These calculated values have been blurred a little, so none is exact

formula	case	functional	migration barrier (in all three dimensions) [eV]
zinc-blende BAs	interstitial Fe diffusion, neutral, unpaired electrons: 2	approximate r²SCAN	2.54
monoclinic HfO2	interstitial Cu diffusion, +2 charge state, unpaired electrons: 1	approximate r²SCAN	3.02